Estimates for ideal, clean interfaces

Ni(111) on top of VSi-terminated V3Si(001) was studied in estimated r2SCAN+rVV10 (remark: this method has passed no lab check, and failed one on pairs that react), where its interface separation energy equals 4.94 J/m².

a film of tetragonal Pd4S(110) on rhombohedral LaCuO3(01-12) was studied in estimated r2SCAN+rVV10, where its work of separation per unit area equals 2.62 J/m².

Within estimated r2SCAN+rVV10, Sr(111) on top of CaTiO3(100) (remark: this method failed a lab check: a work of adhesion's change between two substrates) is found to have an interface separation energy of 1.17 J/m².

a film of tetragonal CdAs2(100) on orthorhombic BaH2(001) was studied in estimated r2SCAN+rVV10, where its work of separation per unit area equals 0.94 J/m².

a film of orthorhombic PtGeSe(010) on cubic SnF3(110) was studied in estimated r2SCAN+rVV10, where its work of separation per unit area equals 0.31 J/m².

P-6m2 WC(10-11) on R-3m KSmS2(0001) was studied in estimated r2SCAN+rVV10 (remark: this method failed a lab check: work of separation), where its work of separation per unit area equals 0.37 J/m².

a film of orthorhombic BaCeO3(001) on orthorhombic LaYO3(001) was studied in estimated r2SCAN+rVV10, where its work of separation per unit area equals 2.44 J/m².

a film of cubic NdB6(111) on trigonal Mg3Nb6O11(0001) was studied in estimated r2SCAN+rVV10 (remark: this method failed a lab check: work of separation), where its work of separation per unit area equals 1.47 J/m².

a film of rhombohedral TlBiTe2(10-14) on cubic CeO2(111) was studied in estimated r2SCAN+rVV10, where its work of separation per unit area equals 0.5 J/m².

Within estimated r2SCAN+rVV10, P63/mmc Ti(10-11) on Pm-3m NdB6(111) is found to have a work of separation per unit area of 3.72 J/m².

Within estimated r2SCAN+rVV10, a film of rhombohedral RbTmS2(10-11) on trigonal Sm2O2S(01-11) is found to have a work of separation per unit area of 0.75 J/m².

a film of orthorhombic AlInN2(010) [wurtzite (10-10)] on orthorhombic BaCO3(001) was studied in estimated r2SCAN+rVV10, where its work of separation per unit area equals 1.24 J/m².

a film of WC-type ZrTe(11-20) on tetragonal AgAlS2(110) was studied in estimated r2SCAN+rVV10 (remark: this method failed a lab check: work of separation), where its work of separation per unit area equals 0.96 J/m².

Within estimated r2SCAN+rVV10, a film of cubic RuAl(110) on cubic TlBr(110) (remark: this method failed a lab check: work of separation) is found to have a work of separation per unit area of 0.97 J/m².

Pb(001) on top of brookite-structured TiO2(001) was studied in estimated r2SCAN+rVV10 (remark: this method failed a lab check: a work of adhesion's change between two substrates), where its interface separation energy equals 0.44 J/m².

a film of hexagonal LiPd(0001) on orthorhombic TlAgTe(001) was studied in estimated r2SCAN+rVV10 (remark: this method failed a lab check: work of separation), where its work of separation per unit area equals 1.45 J/m².

a film of monoclinic ZnV2O6(10-1) on rock-salt HoN(100) was studied in estimated r2SCAN+rVV10, where its work of separation per unit area equals 1.24 J/m².

a film of monoclinic CoGe(100) on rhombohedral KBrO3(11-20) was studied in estimated r2SCAN+rVV10 (remark: this method failed a lab check: work of separation), where its work of separation per unit area equals 1.36 J/m².

Within estimated r2SCAN+rVV10, Fm-3m Rb2Se(111) on R-3m Ba3As2O8(0001) is found to have a work of separation per unit area of 0.79 J/m².

Within estimated r2SCAN+rVV10, a film of fcc Pt(111) on hexagonal Na3Sb(10-10) (remark: this method failed a lab check: work of separation) is found to have a work of separation per unit area of 1.48 J/m².

Ag(001) on LaGaO3(010) (orthorhombic perovskite structure) was studied in estimated r2SCAN+rVV10 (remark: this method failed a lab check: a work of adhesion's change between two substrates), where its interface separation energy equals 1.49 J/m².

CuPd(110) on La-ended La2SiO5(010) (X1 oxyorthosilicate structure) was studied in estimated r2SCAN+rVV10 (remark: this method failed a lab check: a work of adhesion's change between two substrates), where its interface separation energy equals 1.19 J/m².

a film of cubic Pd3Sn(111) on monoclinic ScAl3N4(010) [wurtzite (11-20)] was studied in estimated r2SCAN+rVV10 (remark: this method failed a lab check: work of separation), where its work of separation per unit area equals 1.73 J/m².

Cmcm TiSi2(010) on Cmcm Gd3NbO7(010) was studied in estimated r2SCAN+rVV10 (remark: this method failed a lab check: work of separation), where its work of separation per unit area equals 0.92 J/m².